# Estimates from a network trained on simulations (not simulated directly)

According to ML-DFT-r2SCAN, Sr3Al4Cu6Sn3 (I-43m, No. 217) has a plasma frequency of 3.05 eV.

According to ML-DFT-r2SCAN, Mo2IrB2 (Pnnm) has a plasma frequency of 3.64 eV.

At the ML-DFT-r2SCAN level, Y5Rh4Sn (P4/mmm, No. 123) shows a plasma frequency of 3.94 eV.

At the ML-DFT-r2SCAN level, HfHg6AsPd3 (P-3, No. 147) shows a plasma frequency of 3.61 eV.

At the ML-DFT-r2SCAN level, Sc3RhIn2Co3 (P-62m, No. 189) shows a plasma frequency of 2.21 eV.

At the ML-DFT-r2SCAN level, Ag2RhAs (F-43m, No. 216) shows a plasma energy in r2SCAN of 5.27 eV.

According to ML-DFT-r2SCAN, Sc2Pd4Ni3 (C2/m, No. 12) has a plasma frequency of 3.31 eV.

At the ML-DFT-r2SCAN level, SrPt3P3 (Pm-3n, No. 223) shows a plasma frequency of 3.93 eV.

According to ML-DFT-r2SCAN, Gd2Ni17 (Pnnm, No. 58) has a plasma frequency of 3.50 eV.

According to ML-DFT-r2SCAN, G-phase MnAl12 has a plasma frequency of 4.17 eV.

According to ML-DFT-r2SCAN, Cs2Zr10GeAs8 (Pc) has a plasma frequency of 2.21 eV.

At the ML-DFT-r2SCAN level, Sr2Co3Sn (Pmm2, No. 25) shows a plasma frequency of 2.22 eV.

According to ML-DFT-r2SCAN, AlSi2Ni10Ir4 (Cm, No. 8) has a plasma frequency of 2.75 eV.

According to ML-r²SCAN, from the Fermi surface, SrMg2Ni2 (Pm, No. 6) has a mean plasma frequency of 3.58 eV.

At the ML-DFT-r2SCAN level, ScGaO2 (P-3m1, No. 164) shows a plasma frequency of 2.66 eV.

At the ML-DFT-r2SCAN level, Cu3Y3S8 (R-3m, No. 166) shows a plasma frequency of 1.97 eV.

According to ML-DFT-r2SCAN, Y3Co2Si7 (Amm2, No. 38) has a plasma frequency of 3.76 eV.

According to ML-DFT-r2SCAN, La3MgZr2Al5Zn3 (P4mm, No. 99) has a plasma frequency of 2.61 eV.

At the ML-r²SCAN+rVV10 level, Y6ScSe8 (Fm-3m) shows a plasma frequency of 4.16 eV.

At the ML-DFT-r2SCAN level, LaPd7As2 (I4/mmm, No. 139) shows a plasma frequency of 3.79 eV.

At the ML-r²SCAN+rVV10, from the Fermi surface level, YTiN (Pnma, No. 62) shows a mean plasma frequency of 2.18 eV.

According to ML-DFT-r2SCAN, Ca6Mg3Cd3Ag40 (I-4m2) has a plasma frequency of 5.09 eV.

According to ML-r²SCAN+rVV10, TiPt3Sb5 (P63/mmc, No. 194) has a plasma frequency of 3.29 eV.

According to ML-DFT-r2SCAN, Sc10PdAg3 (P63/mmc) has a plasma frequency of 1.35 eV.